Machine-learning estimates, not calculations

With ML-estimated r²SCAN+rVV10, we obtain for PdAs₂(100)/Ba₃TiS₅(001) (remark: this method failed a lab check: work of separation) a work of separation of 1.01 J/m².